Estimated by a model fitted to DFT

ML-r²SCAN+rVV10 gives lanthanum lutetium oxide (100) grown on copper niobium selenide (110) a work of separation W_sep of 1.03 J m⁻². ML-r²SCAN+rVV10 gives Pm-3m ScAl3(110) on F-43m GaAs(100) (remark: this method failed a lab check: work of separation) a work of separation W_sep of 2.01 J m⁻².